Machine-learning estimates, not calculations

Sc(0001)/LiTaO3(11−20) interface / surrogate r2SCAN+rVV10 (remark: this method failed a lab check: a work of adhesion's change between two substrates) / ideal work of separation 2.6 J/m²